Surrogate-model predictions for known or invented materials (not first-principles results)

ML-r2SCAN+rVV10 shifted to the HSE06 gap gives LiTlO in P4/nmm a direct absorption edge (α = 1 μm⁻¹) of 2.12 eV.